Estimated by a model fitted to DFT

{"formula": "cubic Si", "sg": "Fd3̄m", "case": "migration of the I(Si)–V(Si) pair, diamond-cubic, q = -1", "xc": "ML-HSE06", "migration barrier [eV]": 1.7}
{"formula": "cubic SiC", "sg": "F4̄3m", "case": "migration of the Bi(C)–V(C) pair, 3C, q = +1", "xc": "ML-estimated HSE06", "migration barrier [eV]": 6.66}
{"formula": "cubic CaF₂ (calcium fluoride)", "sg": "Fm3̄m", "case": "Al interstitial migration, fluorite-type, q = -1", "xc": "ML-HSE06", "migration barrier [eV]": 0.88}
{"formula": "Sc2O3", "sg": "Ia-3", "case": "Sn migration by the interstitial mechanism, bixbyite, charge 0", "xc": "estimated HSE06", "migration barrier [eV]": 1.3}
{"formula": "hexagonal Si₃N₄", "sg": "P6₃/m", "case": "Fe interstitial migration, β-phase, q = +2", "xc": "estimated r2SCAN", "migration barrier [eV]": 0.35}
{"formula": "cubic CoSi₂ (cobalt silicide)", "sg": "Fm3̄m", "case": "migration of the Cu(Si)–V(Si) pair, fluorite-type", "xc": "ML-estimated r2SCAN", "migration barrier [eV]": 1.83}
{"formula": "GaN", "sg": "P63mc", "case": "Ag migration by the interstitial mechanism, wurtzite, charge +1", "xc": "estimated HSE06", "migration barrier [eV]": 0.83}
{"formula": "hexagonal BeO (beryllium oxide)", "sg": "P6₃mc", "case": "migration of the Ti(Be)–V(Be) pair, wurtzite, q = -2", "xc": "ML-predicted r2SCAN", "migration barrier [eV]": 2.28}
{"formula": "SiGe", "sg": "F-43m", "case": "Co migration by the interstitial mechanism, ordered zinc-blende, charge 0", "xc": "estimated HSE06", "migration barrier [eV]": 0.39}
{"formula": "cubic W", "sg": "Im3̄m", "case": "migration of the Bi(W)–V(W) pair, bcc", "xc": "ML-r2SCAN", "migration barrier [eV]": 2.29}
{"formula": "hexagonal ZnO (zinc oxide)", "sg": "P6₃mc", "case": "migration of the Te(O)–V(O) pair, wurtzite, q = +1", "xc": "ML-estimated r2SCAN", "migration barrier [eV]": 2.6}
{"formula": "tetragonal SnO (tin oxide)", "sg": "P4/nmm", "case": "Fe interstitial migration, tetragonal, q = +3", "xc": "surrogate r2SCAN", "migration barrier [eV]": 0.76}
{"formula": "cubic ZnSe (zinc selenide)", "sg": "F4̄3m", "case": "Ba interstitial migration, zinc-blende, q = +2", "xc": "ML-predicted HSE06", "migration barrier [eV]": 1.22}
{"formula": "tetragonal TiO₂ (titanium oxide)", "sg": "I4₁/amd", "case": "migration of the Ca(Ti)–V(Ti) pair, anatase, q = -6", "xc": "ML-r2SCAN", "migration barrier [eV]": 2.17}
{"formula": "cubic C", "sg": "Fd3̄m", "case": "migration of the Zr(C)–V(C) pair, diamond-cubic, q = 0", "xc": "estimated r2SCAN", "migration barrier [eV]": 9.35}
{"formula": "cubic AlAs (aluminum arsenide)", "sg": "F4̄3m", "case": "Au interstitial migration, zinc-blende, q = -1", "xc": "ML-estimated r2SCAN", "migration barrier [eV]": 0.66}